formula	symmetry	system	theory	ionization potential [eV]
LiSrIn2N3 (11-22)	No. 194	-	ML-r2SCAN	3.43
MgB2O4	R-3	(01-12) surface	ML-r²SCAN+U	6.92
PbMg2O4 (010)	No. 55	-	ML-r2SCAN	6.71
GeTi2O6 (10-11)	No. 162	-	ML-r²SCAN+rVV10	7.77
La4Mg3O4TeSe2S2 (1110)	No. 119	-	ML-r2SCAN	4.44
Rb2ScF5 (001)	No. 12	-	ML-r²SCAN+D4	7.24
Rb3K(TeO3)2	P-3m1	(10-10) surface	ML-r²SCAN+rVV10	4.57
P2W3S3I3Cl4	F-43m	(100) surface	ML-r²SCAN+D4	5.78
La2NiSnS6 (010)	No. 26	-	ML-r²SCAN+rVV10	5.92
K2Mo2S7 (001)	No. 15	-	ML-r2SCAN	5.42
Ga(SbO3)3 (10-10)	No. 173	-	ML-r2SCAN	7.63
Na3GaNb2(CN2)6 (11-20)	No. 162	-	ML-r2SCAN	4.89
CaCdSiS4 (111)	No. 40	-	ML-r²SCAN+rVV10	6.20
Ra2ScPaO6 (110)	No. 225	-	ML-PBEsol	5.25
Lu4(O2)F10 (010)	No. 2	-	ML-r²SCAN+rVV10	7.01
Li2Cd2Se3 (100)	No. 14	-	ML-r²SCAN+rVV10	5.64